Estimates, from a fitted model

ML-estimated lattice part of the thermal conductivity [W/(m K)]
Ge0.6Eu0.4In2Se4 0.96
CoPSe3 3.86
Ca0.588Hf0.392Fe4Sb12.08 1.27
Cu2S2Sr 2.11
CaSc2Se4 (Fd-3m) 3.31
Eu0.54Cu0.02Co3.98Sb12 3.43
Mo0.6W0.4Se2 21.8
SrMg2P2 6.4
Sb2IrSe 5.3
Ge0.99Sb0.002V0.018Te 1.75
La0.89Ru4Bi0.03Sb11.99 (Im-3) 1.85
CaCd2Co2 (P-3m1) 3.76
Sr3Ga0.9In0.1Sb3 0.95
NbCu4Al8 3.49
Ba5Al2Si6 1.60
Co1.7Mn0.3B 11.0
Ta0.81CoSb0.92Ga0.08 2.61
AlFe2Pt (Fm-3m) 7.5
Mo0.5Ta0.5S0.94 11.8
Gd3InS6 1.78
NiSb2Te 2.63
Hf0.8Mo1.2P 10.0
GeGa3CrTe7 1.30
CaBe2Sb2 (P-3m1) 7.5
Ba0.92Sn0.08Cu2Te2 0.63
SnO0.02Se0.98 (Fm-3m) 1.73
Ag2GeZnTe4 0.85
Rb3Nb2Se11 0.76
Eu5In2Sn6 1.09
Y5SiSe5 (C2/m) 3.56
Li9CeNbSb6 1.61